| Crystal | Space group | Case | Functional | Remark | Result |
|---|---|---|---|---|---|
| Ga₃AlP₄ | I4̄2m | interstitial H | an ML model of the study of a defect (r2SCAN, against HSE06's band edges) | further charges may be stable | defect's formation energy in mid-gap, under the growth that favours it 2.21 eV |
| Rb₂Pd₃Se₄ | Fddd | interstitial H, under the most favorable growth conditions for the defect | ML-r2SCAN+rVV10 with HSE06 band edges | further charges may be stable | formation energy with Fermi level in mid gap 1.71 eV |
| Si₇Ge₃C₁₀ | R3m | native Ge interstitial, under the most favorable growth conditions for the defect | ML-r2SCAN with HSE06 band edges | further charges may be stable | formation energy with Fermi level in mid gap 7.58 eV |
| Ca₂As₂O₇ | P4̄ | Mo incorporated on the As sublattice, under the most favorable growth conditions for the defect | ML-r2SCAN with HSE06 band edges | further charges may be stable | formation energy with Fermi level in mid gap 0.17 eV |
| Al4SiO8 | C2/m | interstitial Al, in the growth that favours it most | ML-r2SCAN with HSE06 band edges | further charges may be stable | formation energy with Fermi level in mid gap 3.02 eV |
| K3HoSb2 | P-3m1 | Ba on K's site, in the growth that favours it most | ML-r2SCAN with HSE06 band edges | further charges may be stable | formation energy with Fermi level in mid gap 0.00 eV |
| Ba₃PbSe₄ | I4̄3m | F incorporated on the Se sublattice | an ML model of the study of a defect (r2SCAN, against HSE06's band edges, with one trapped carrier's self-interaction removed) | further charges may be stable | defect's formation energy in mid-gap, under the growth that favours it 0.83 eV |
| KCa₄(BO₃)₃ | Ama2 | Si incorporated on the B sublattice, under the most favorable growth conditions for the defect | ML-r2SCAN with HSE06 band edges | further charges may be stable | formation energy with Fermi level in mid gap 0.93 eV |
| ZnSnO3 | R3c | W on Sn's site, in the growth that favours it most | ML-r2SCAN with HSE06 band edges | further charges may be stable | formation energy with Fermi level in mid gap -1.94 eV |
| CaAl₂O(BO₃)₂ | R3̄c | Be incorporated on the B sublattice, under the most favorable growth conditions for the defect | ML-r2SCAN with HSE06 band edges | further charges may be stable | formation energy with Fermi level in mid gap 1.05 eV |
| TlVO(SO₄)₂ | P2₁2₁2₁ | F incorporated on the O sublattice, under the most favorable growth conditions for the defect | ML-r2SCAN with HSE06 band edges | further charges may be stable | formation energy with Fermi level in mid gap -0.17 eV |
| SrCa₃Ge₂O₆F₄ | P4/nmm | Li incorporated on the Sr sublattice, under the most favorable growth conditions for the defect | ML-r2SCAN with HSE06 band edges | further charges may be stable | formation energy with Fermi level in mid gap 0.61 eV |
| MgZnO2 | Pna21 | interstitial Mg, in the growth that favours it most | ML-r2SCAN with HSE06 band edges | further charges may be stable | formation energy with Fermi level in mid gap 1.63 eV |
| MgTe | F4̄3m | interstitial H | an ML model of the study of a defect (r2SCAN+rVV10, against HSE06's band edges, with one trapped carrier's self-interaction removed) | further charges may be stable | defect's formation energy in mid-gap, under the growth that favours it 1.96 eV |
| Cs₃CuSi₄ | P4̄m2 | Mg incorporated on the Cu sublattice | an ML model of the study of a defect (r2SCAN, against HSE06's band edges) | further charges may be stable | defect's formation energy in mid-gap, under the growth that favours it 0.97 eV |
| GaAl₂P₃ | Cc | Pd incorporated on the Ga sublattice, under the most favorable growth conditions for the defect | ML-r2SCAN with HSE06 band edges | further charges may be stable | formation energy with Fermi level in mid gap 2.35 eV |
| Ag₂BeGeSe₄ | I4̄ | Ge on the Se site, under the most favorable growth conditions for the defect | ML-r2SCAN with HSE06 band edges | further charges may be stable | formation energy with Fermi level in mid gap 2.02 eV |
| CuRuF₇ | Imma | missing Cu atom, under the most favorable growth conditions for the defect | ML-r2SCAN with HSE06 band edges | further charges may be stable | formation energy with Fermi level in mid gap 2.54 eV |
| SrSnS₃ | Pnma | La incorporated on the Sr sublattice, under the most favorable growth conditions for the defect | ML-r2SCAN with HSE06 band edges | further charges may be stable | formation energy with Fermi level in mid gap -0.44 eV |
| Mg4ZrN4 | P-1 | O on N's site, in the growth that favours it most | ML-r2SCAN with HSE06 band edges | further charges may be stable | formation energy with Fermi level in mid gap -0.66 eV |
| HgIn₄P₄Te | I4̄ | Pt incorporated on the In sublattice | an ML model of the study of a defect (r2SCAN, against HSE06's band edges) | further charges may be stable | defect's formation energy in mid-gap, under the growth that favours it 3.09 eV |
| Sr₃Li₃Th₃As₇ | P2₁/c | O incorporated on the As sublattice, under the most favorable growth conditions for the defect | ML-r2SCAN with HSE06 band edges | further charges may be stable | formation energy with Fermi level in mid gap 0.86 eV |
| Sr(PF₆)₂ | P1 | Se incorporated on the P sublattice, under the most favorable growth conditions for the defect | ML-r2SCAN+rVV10 with HSE06 band edges | further charges may be stable | formation energy with Fermi level in mid gap 1.30 eV |
| BeO | P6₃mc | Li incorporated on the Be sublattice, under the most favorable growth conditions for the defect | ML-r2SCAN with HSE06 band edges | further charges may be stable | formation energy with Fermi level in mid gap -1.12 eV |